Compound, Space group, System, Functional, Remark, Result
Al2O3, Pbcn, Mg on Al's site, ML-r2SCAN with HSE06 band edges, further charges may be stable, charge-state transition level (0/-1) referenced to the VBM 1.63 eV
InLaAu4Ga2, R-3m, -, ML-DFT-r2SCAN, -, modulus of rigidity (G) 17.9 GPa
NaNp5Se4S4, I-4, -, ML-DFT-r2SCAN, -, electron band mass 1.61 m₀
Ca3WN3, P63/m, (21-30) surface, ML-DFT-r2SCAN, -, surface formation energy 0.91 J/m^2
AlGa2B3O9, Pmn21, -, ML-DFT-r2SCAN, -, electron band mass 0.50 m₀
Rb2LiScCl6, Fm-3m, -, ML-r2SCAN+rVV10, -, mh 1.73 m₀
ScAl3/InAlAs2(110) metal-semiconductor junction, -, -, ML-DFT-r2SCAN, -, interfacial energy 0.66 J/m^2
Ba2GeAs2(11-1) slab, P21/c, from the bulk band edges, ML-DFT-HSE06, -, ionization potential (IP) 3.17 eV
NiSi(111) (Pnma)/Si3N4(10-10) (P31c) interface, -, -, ML-r2SCAN+rVV10 with HSE06 band edges, this method failed a lab check, electron injection barrier 4.12 eV
Li4BiMnO6, C2, -, ML-r2SCAN+U, -, incompressibility 92 GPa
TiW7, Im-3m, -, ML-DFT-r2SCAN, -, electrical resistivity at 300 K 5.1 μΩ cm
LiVZn2, P2/m, -, ML-PBEsol+SOC, -, electrical resistivity at 300 K 42.5 μΩ cm
"melt-quenched amorphous Si–Zn–Al–O–N (22.9 at.% Si, 12.1 at.% Zn, 5.2 at.% Al, 47.8 at.% O and 12 at.% N)", -, -, ML-r2SCAN with HSE06's shift, a learned potential made the glass; this method failed a lab check, estimated Tauc optical gap 4.43 eV
MnO(100) (Fm-3m)/BN(0001) (P63/mmc) interface, -, -, ML-r2SCAN+rVV10 with HSE06 band edges, -, valence band offset of the film with respect to the substrate 2.03 eV
junction between LaInO3 and BaZr0.5Sn0.5O3 grown on La0.5Y0.5LuO3(001), -, -, an ML model of a dielectric-dependent hybrid+SOC, this method failed a lab check, conduction band offset of the second layer with respect to the first layer 1.19 eV
junction between Ge and InAlAs (In content 81.25%) grown on In0.3125Ga0.6875As(001), -, -, ML-HSE06+SOC, this method failed a lab check, valence band offset of the first layer with respect to the second layer 0.54 eV